A fitted model's guesses for known or invented materials (not first-principles results)

| Formula | Method | Remark | Result |
|---|---|---|---|
| Sr₀.₅Pb₀.₅Hf₀.₅Ge₀.₅O₃–NaSbO₃ heterointerface on KNbO₃(001) | an ML model of a dielectric-dependent hybrid + SOC | this method failed a lab check | VBM of Sr₀.₅Pb₀.₅Hf₀.₅Ge₀.₅O₃ relative to NaSbO₃ 1.35 eV |
| LaAl₀.₇₅Ga₀.₂₅O₃–PbSnO₃ heterointerface on LSAT(001) | an ML model of a dielectric-dependent hybrid + SOC | this method failed a lab check | VBM of LaAl₀.₇₅Ga₀.₂₅O₃ relative to PbSnO₃ -0.64 eV |
| K0.5Ag0.5NbO3/YLuO3 on YScO3(001) | an ML model of a dielectric-dependent hybrid + SOC | this method failed a lab check | VBM of K₀.₅Ag₀.₅NbO₃ relative to YLuO₃ -0.04 eV |
| Y0.5Bi0.5Al0.25In0.75O3/CaTiO3 on Sr0.5Pb0.5ZrO3(001) | an ML model of a dielectric-dependent hybrid + SOC | this method failed a lab check | VBM of Y₀.₅Bi₀.₅Al₀.₂₅In₀.₇₅O₃ relative to CaTiO₃ 0.50 eV |
| La₀.₅Y₀.₅Al₀.₅In₀.₅O₃–LaAlO₃ heterointerface on PbTiO₃(001) | an ML model of a dielectric-dependent hybrid + SOC | this method failed a lab check | VBM of La₀.₅Y₀.₅Al₀.₅In₀.₅O₃ relative to LaAlO₃ -0.27 eV |
| Ba0.5Ca0.5TiO3/YLuO3 on KTaO3(001) | an ML model of a dielectric-dependent hybrid + SOC | this method failed a lab check | VBM of Ba₀.₅Ca₀.₅TiO₃ relative to YLuO₃ -0.19 eV |
| β-Al1.25In0.5Ga0.25O3/β-Ga2O3 on β-Al0.25In0.25Ga1.5O3(001) | an ML model of a dielectric-dependent hybrid + SOC | this method failed a lab check | VBM of β-Al₁.₂₅In₀.₅Ga₀.₂₅O₃ relative to β-Ga₂O₃ -0.17 eV |
| Ba0.5Pb0.5HfO3/BaSnO3 on BaZr0.5Sn0.5O3(001) | an ML model of a dielectric-dependent hybrid + SOC | this method failed a lab check | VBM of Ba₀.₅Pb₀.₅HfO₃ relative to BaSnO₃ 0.82 eV |
| La0.5Bi0.5ScO3/KTaO3 on KTaO3(001) | an ML model of a dielectric-dependent hybrid + SOC | this method failed a lab check | VBM of La₀.₅Bi₀.₅ScO₃ relative to KTaO₃ 0.98 eV |
| NaSbO₃–KTa₀.₂₅Nb₀.₇₅O₃ heterointerface on Ba₀.₅Sr₀.₅TiO₃(001) | an ML model of a dielectric-dependent hybrid + SOC | this method failed a lab check | VBM of NaSbO₃ relative to KTa₀.₂₅Nb₀.₇₅O₃ -0.59 eV |
| Sr0.5Ca0.5Zr0.5Ti0.5O3/BaZr0.75Sn0.25O3 on KTaO3(001) | an ML model of a dielectric-dependent hybrid + SOC | this method failed a lab check | VBM of Sr₀.₅Ca₀.₅Zr₀.₅Ti₀.₅O₃ relative to BaZr₀.₇₅Sn₀.₂₅O₃ 0.21 eV |
| Sr₀.₅Pb₀.₅Zr₀.₂₅Hf₀.₇₅O₃–Sr₀.₅Pb₀.₅ZrO₃ heterointerface on BiYO₃(001) | an ML model of a dielectric-dependent hybrid + SOC | this method failed a lab check | VBM of Sr₀.₅Pb₀.₅Zr₀.₂₅Hf₀.₇₅O₃ relative to Sr₀.₅Pb₀.₅ZrO₃ -0.07 eV |
| β-Al0.75In0.25GaO3/β-Al1.25In0.25Ga0.5O3 on β-Al0.5In0.25Ga1.25O3(010) | an ML model of a dielectric-dependent hybrid + SOC | this method failed a lab check | VBM of β-Al₀.₇₅In₀.₂₅GaO₃ relative to β-Al₁.₂₅In₀.₂₅Ga₀.₅O₃ 0.16 eV |
| β-Al₀.₂₅In₀.₅Ga₁.₂₅O₃–β-Ga₂O₃ heterointerface on β-Al₀.₂₅Ga₁.₇₅O₃(2̄01) | an ML model of a dielectric-dependent hybrid + SOC | this method failed a lab check | VBM of β-Al₀.₂₅In₀.₅Ga₁.₂₅O₃ relative to β-Ga₂O₃ 0.38 eV |
| β-AlIn₀.₅Ga₀.₅O₃–β-(Al₀.₂₅Ga₀.₇₅)₂O₃ heterointerface on β-Al₀.₇₅In₀.₂₅GaO₃(001) | an ML model of a dielectric-dependent hybrid + SOC | this method failed a lab check | VBM of β-AlIn₀.₅Ga₀.₅O₃ relative to β-Al₀.₅Ga₁.₅O₃ 0.02 eV |
| PbTiO₃–LaAl₀.₇₅Lu₀.₂₅O₃ heterointerface on NaTa₀.₅Sb₀.₅O₃(001) | an ML model of a dielectric-dependent hybrid + SOC | this method failed a lab check | VBM of PbTiO₃ relative to LaAl₀.₇₅Lu₀.₂₅O₃ 1.00 eV |
| Ba₀.₅Ca₀.₅HfO₃–PbSnO₃ heterointerface on SrTiO₃(001) | an ML model of a dielectric-dependent hybrid + SOC | this method failed a lab check | VBM of Ba₀.₅Ca₀.₅HfO₃ relative to PbSnO₃ -0.85 eV |
| β-Al₁.₅In₀.₂₅Ga₀.₂₅O₃–β-Al₀.₇₅In₀.₅Ga₀.₇₅O₃ heterointerface on β-Ga₂O₃(2̄01) | an ML model of a dielectric-dependent hybrid + SOC | this method failed a lab check | VBM of β-Al₁.₅In₀.₂₅Ga₀.₂₅O₃ relative to β-Al₀.₇₅In₀.₅Ga₀.₇₅O₃ -0.50 eV |
| β-Al1.5In0.5O3/β-AlGaO3 on β-Al0.25In0.25Ga1.5O3(010) | an ML model of a dielectric-dependent hybrid + SOC | this method failed a lab check | VBM of β-Al₁.₅In₀.₅O₃ relative to β-AlGaO₃ -0.26 eV |
| Ba₀.₅Ca₀.₅Hf₀.₂₅Sn₀.₇₅O₃–PbZr₀.₇₅Hf₀.₂₅O₃ heterointerface on Ba₀.₅Pb₀.₅TiO₃(001) | an ML model of a dielectric-dependent hybrid + SOC | this method failed a lab check | VBM of Ba₀.₅Ca₀.₅Hf₀.₂₅Sn₀.₇₅O₃ relative to PbZr₀.₇₅Hf₀.₂₅O₃ -1.50 eV |
| KTa₀.₅Nb₀.₅O₃–BaSnO₃ heterointerface on LaSc₀.₂₅In₀.₇₅O₃(001) | an ML model of a dielectric-dependent hybrid + SOC | this method failed a lab check | VBM of KTa₀.₅Nb₀.₅O₃ relative to BaSnO₃ 0.52 eV |
| La₀.₅Y₀.₅ScO₃–PbHfO₃ heterointerface on NdScO₃(001) | an ML model of a dielectric-dependent hybrid + SOC | this method failed a lab check | VBM of La₀.₅Y₀.₅ScO₃ relative to PbHfO₃ -0.81 eV |
| PbSnO3/Ba0.5Pb0.5SnO3 on Ba0.5Sr0.5HfO3(001) | an ML model of a dielectric-dependent hybrid + SOC | this method failed a lab check | VBM of PbSnO₃ relative to Ba₀.₅Pb₀.₅SnO₃ 0.52 eV |
| NaNbO₃–Sr₀.₅Pb₀.₅Zr₀.₂₅Ti₀.₇₅O₃ heterointerface on LSAT(001) | an ML model of a dielectric-dependent hybrid + SOC | this method failed a lab check | VBM of NaNbO₃ relative to Sr₀.₅Pb₀.₅Zr₀.₂₅Ti₀.₇₅O₃ -1.35 eV |
| β-Al₀.₂₅In₀.₂₅Ga₁.₅O₃–β-AlGaO₃ heterointerface on β-Al₀.₅Ga₁.₅O₃(010) | an ML model of a dielectric-dependent hybrid + SOC | this method failed a lab check | VBM of β-Al₀.₂₅In₀.₂₅Ga₁.₅O₃ relative to β-AlGaO₃ 0.04 eV |
| Sr0.5Ca0.5HfO3/LaAl0.5Sc0.5O3 on La0.5Y0.5Ga0.25Sc0.75O3(001) | an ML model of a dielectric-dependent hybrid + SOC | this method failed a lab check | VBM of Sr₀.₅Ca₀.₅HfO₃ relative to LaAl₀.₅Sc₀.₅O₃ -0.46 eV |
| Ba₀.₅Sr₀.₅Zr₀.₇₅Ti₀.₂₅O₃–PbZr₀.₂₅Ge₀.₇₅O₃ heterointerface on Ba₀.₅Sr₀.₅Sn₀.₅Ge₀.₅O₃(001) | an ML model of a dielectric-dependent hybrid + SOC | this method failed a lab check | VBM of Ba₀.₅Sr₀.₅Zr₀.₇₅Ti₀.₂₅O₃ relative to PbZr₀.₂₅Ge₀.₇₅O₃ -1.02 eV |
| PbHfO₃–SrHfO₃ heterointerface on BaZr₀.₇₅Sn₀.₂₅O₃(001) | an ML model of a dielectric-dependent hybrid + SOC | this method failed a lab check | VBM of PbHfO₃ relative to SrHfO₃ 1.13 eV |
| β-(Al₀.₆₂₅Ga₀.₃₇₅)₂O₃–β-(Al₀.₇₅In₀.₂₅)₂O₃ heterointerface on β-Al₀.₅Ga₁.₅O₃(010) | an ML model of a dielectric-dependent hybrid + SOC | this method failed a lab check | VBM of β-Al₁.₂₅Ga₀.₇₅O₃ relative to β-Al₁.₅In₀.₅O₃ 0.17 eV |
| CaSnO3/BaTi0.5Ge0.5O3 on K0.5Ag0.5TaO3(001) | an ML model of a dielectric-dependent hybrid + SOC | this method failed a lab check | VBM of CaSnO₃ relative to BaTi₀.₅Ge₀.₅O₃ -0.95 eV |
| β-In0.25Ga1.75O3/β-AlIn0.5Ga0.5O3 on β-Al0.75Ga1.25O3(001) | an ML model of a dielectric-dependent hybrid + SOC | this method failed a lab check | VBM of β-In₀.₂₅Ga₁.₇₅O₃ relative to β-AlIn₀.₅Ga₀.₅O₃ -0.05 eV |
| β-Al₁.₂₅In₀.₅Ga₀.₂₅O₃–β-(Al₀.₇₅Ga₀.₂₅)₂O₃ heterointerface on β-Al₀.₅In₀.₂₅Ga₁.₂₅O₃(001) | an ML model of a dielectric-dependent hybrid + SOC | this method failed a lab check | VBM of β-Al₁.₂₅In₀.₅Ga₀.₂₅O₃ relative to β-Al₁.₅Ga₀.₅O₃ 0.19 eV |